{"formula": "Ba0.5Ca0.5HfO3/BiAl0.5Ga0.5O3 on CaZr0.5Ge0.5O3(001)", "xc": "an ML model of a dielectric-dependent hybrid + SOC", "remark": "this method failed a lab check", "valence-band edge of the first layer above that of the second layer [eV]": -1.14}
{"formula": "amorphous Ge47Sb5Te48", "xc": "ML-r2SCAN+rVV10", "remark": "a learned potential made the glass", "gravimetric density [g/cc]": 5.56}
{"formula": "Co2NbSe3", "sg": "P21/m", "xc": "ML-hybrid DFT (HSE06)", "estimated bandgap [eV]": 0.00}
{"formula": "cubic Na1 O6 Sb1 Sr1 Zr1", "sg": "No. 216", "xc": "ML-DFT (r2SCAN)", "ε∞ (r2SCAN)": 3.86}
{"formula": "MgSi4Ge3As8", "sg": "P3", "case": "neutral Mg vacancy, Mg-rich", "xc": "ML-DFT (r2SCAN)", "E_form [eV]": 3.12}
{"formula": "cubic Ba1 Ge2 Se5", "sg": "No. 227", "xc": "ML-r2SCAN+rVV10", "bulk modulus [GPa]": 29.7}
{"formula": "orthorhombic Fe2 Li1 N3 Sr3", "sg": "No. 66", "xc": "ML-DFT (r2SCAN)", "estimated bandgap [eV]": 0.19}
{"formula": "triclinic Al2 As2 Ge2 In2 K1 Rb1", "sg": "No. 2", "case": "arsenic monovacancy, defect formation energy minimized over growth conditions", "xc": "ML-r2SCAN+rVV10 with HSE06 band edges", "remark": "further charges may be stable", "defect formation enthalpy with the Fermi energy at midgap [eV]": 1.55}
{"formula": "orthorhombic Er2 Mg1 Te4", "sg": "No. 62", "xc": "ML-r2SCAN+rVV10", "shear modulus [GPa]": 18.0}
{"formula": "hexagonal Co1 Ga2 Hf6", "sg": "No. 189", "xc": "ML-DFT (r2SCAN)", "shear modulus [GPa]": 67}
{"formula": "trigonal C2 P2 Ti3 V1", "sg": "No. 156", "xc": "ML-DFT (r2SCAN)", "bulk modulus [GPa]": 202}
{"formula": "SrB12H12", "sg": "P31c", "xc": "ML-DFT (r2SCAN)", "electron effective mass m* [m₀]": 0.86}
{"formula": "triclinic C13H16N2O3", "sg": "No. 2", "xc": "ML-hybrid DFT (HSE06)", "estimated bandgap [eV]": 3.68}
{"formula": "monoclinic NaSK·K2S", "sg": "No. 12", "case": "(10-1) facet", "xc": "ML-r2SCAN+rVV10", "E_surf [J/m^2]": 0.32}
{"formula": "triclinic Ba1 Cr1 F5", "sg": "No. 2", "xc": "ML-r2SCAN+U", "mh* [m₀]": 23.8}
{"formula": "triclinic Ge8 Se24 Si3 Ti1", "sg": "No. 1", "case": "(10-1) facet", "xc": "ML-r2SCAN+rVV10", "E_surf [J/m^2]": 0.50}
{"formula": "orthorhombic Hf1 O4 Pd2", "sg": "No. 74", "case": "(110) facet, from the bulk band edges", "xc": "ML-hybrid DFT (HSE06)", "valence band maximum below the vacuum level [eV]": 5.72}
{"formula": "monolayer ZrSe2 on TiTe2", "xc": "ML-r2SCAN+rVV10 with HSE06 band edges", "remark": "this method failed a lab check", "Ec − EF at the interface [eV]": 0.26}
{"formula": "tetragonal H1 Rb1 S1", "sg": "No. 87", "case": "(001) facet, from the bulk band edges", "xc": "ML-hybrid DFT (HSE06)", "valence band maximum below the vacuum level [eV]": 5.21}
{"formula": "amorphous Sb7As6Se38Te49", "xc": "ML-r2SCAN+rVV10", "remark": "a learned potential made the glass", "gravimetric density [g/cc]": 5.28}
{"formula": "monoclinic Au2 In4 Sr3", "sg": "No. 12", "xc": "ML-DFT (r2SCAN)", "Drude plasma energy ħΩ_p [eV]": 3.39}
{"formula": "hexagonal Ba3 Mn2 O3 S4", "sg": "No. 173", "xc": "ML-DFT (r2SCAN)", "bulk modulus [GPa]": 45.7}
{"formula": "Hf3ZrO8", "sg": "P-1", "case": "W on Hf's site", "xc": "ML-r2SCAN with HSE06 band edges", "remark": "further charges may be stable", "(0/+) level relative to the valence band maximum [eV]": 3.48}
{"formula": "monoclinic H3 Li1 O6 Sn2", "sg": "No. 8", "xc": "ML-r2SCAN+rVV10", "electron effective mass m* [m₀]": 0.40}